PtTe (0001) on a Ba3P2O8 (01-15) substrate, fit 2
functional: ML-r²SCAN+rVV10
remark: this method failed a lab check
work of interfacial separation: 0.35 J m⁻²

Ti-Ni-Zn compound Ti2Ni3Zn (P4/mmm, no. 123), (111) slab
functional: ML-RPBE
adsorption energy of atomic hydrogen at the GGA-RPBE level: -0.59 eV